Surrogate-model predictions

ML-estimated HSE06 gives La on Hf's site next to interstitial F in monoclinic HfO2 a pair binding energy for a Fermi level at the host's own trapped hole's level of 1.34 eV.